Machine-learned estimates follow: all values approximate what the named method would give, and none is a calculation or measurement. Some random noise has been added.

Note that the ML-predicted r2SCAN segregation energy (minimum dopant energy over interface sites minus its energy within the semiconductor) for interstitial W at the interface between Mo3Ge (A15) and SiGe(110) (remark: an idealized interface) is -2.8 eV.
The ML-predicted r2SCAN segregation energy (energy change on moving the dopant from inside the semiconductor to its most stable interface site) for interstitial B at the interface of Sn on Si(001) (remark: an idealized interface) is -1.9 eV.
The ML-predicted r2SCAN result for the segregation energy per dopant atom of Mo at an interstitial site sitting between the PdAs2 film and the Si(001) surface (remark: an idealized interface) is -1.7 eV.
The interfacial segregation energy (energy at the preferred interface site, taking the semiconductor interior as zero) for the Hf interstitial at the buried interface of amorphous TiO2-covered Si(001) (remark: an idealized interface; a learned potential made the glass), according to ML-predicted r2SCAN, is about -4.2 eV.
Property: bulk-to-interface segregation energy; system: a single Sc interstitial at the buried interface of Er5Si3 (Mn5Si3 type)-covered Si(001) (remark: an idealized interface); ML-predicted r2SCAN value: -2.2 eV.
The ML-predicted r2SCAN result for the segregation energy of an interstitial Cr atom located at the SiGe(001)/HfSi boundary (remark: an idealized interface) is -2.9 eV.
Based on ML-predicted r2SCAN, the interface segregation energy (referenced to the dopant inside the semiconductor, negative if the best interface site attracts it) for Mn at an interstitial site at the boundary between SiGe(001) and a film of amorphous Al0.6Hf0.4O1.7 (remark: an idealized interface; a learned potential made the glass) is estimated at -0.2 eV.
The value we adopt for the ML-predicted r2SCAN bulk-to-interface segregation energy of Zr2Si on Ge(001) with Mg substituting for Ge at the interface (remark: an idealized interface) is -1.49 eV.
In this work, the segregation energy (minimum dopant energy over interface sites minus its energy within the semiconductor) for an extra Co atom between lattice sites at the plane of contact between Nb3Ge (A15) and Si(111) (remark: an idealized interface) at the ML-predicted r2SCAN level is about -2.3 eV.
Using ML-predicted r2SCAN, we find that the interfacial segregation energy (energy at the preferred interface site, taking the semiconductor interior as zero) for Yb on Si(111) with the Ru_i defect at the interface (remark: an idealized interface) is -2.88 eV.
Q: What is the ML-predicted r2SCAN energy of segregation (dopant at the optimal interface site minus dopant in the semiconductor) for Se substituting for Si at the Mo (bcc)/Si(001) interface (remark: an idealized interface)? A: about -1.7 eV.
Going by ML-predicted r2SCAN, the interfacial segregation energy for a substitutional S atom at the boundary between SiGe(110) and a film of TaSi2 (remark: an idealized interface) should be -2.6 eV.
